{"formula": "orthorhombic Sc6Ir5Ga", "sg": "Immm, orthorhombic", "xc": "ML-r2SCAN", "compression modulus [GPa]": 159}
{"formula": "Sc2Co5B4", "sg": "Pbam", "xc": "ML-r2SCAN", "compression modulus [GPa]": 219}
{"formula": "triclinic Zn16ReSi15N32", "sg": "P1, triclinic", "xc": "ML-r2SCAN", "compression modulus [GPa]": 211}
{"formula": "orthorhombic EuMgGa", "sg": "Imm2, orthorhombic", "xc": "ML-r2SCAN", "compression modulus [GPa]": 43}
{"formula": "trigonal Co15PdRh56", "sg": "P-31m, trigonal", "xc": "ML-r2SCAN", "compression modulus [GPa]": 254}
{"formula": "monoclinic Cu2NiMgO4", "sg": "C2/m, monoclinic", "xc": "ML-r2SCAN", "compression modulus [GPa]": 161}
{"formula": "LuCu7Ge8", "sg": "Imm2", "xc": "ML-r2SCAN", "compression modulus [GPa]": 104}
{"formula": "Ge2As8PdPt", "sg": "P21/c", "xc": "ML-r2SCAN+rVV10", "compression modulus [GPa]": 100}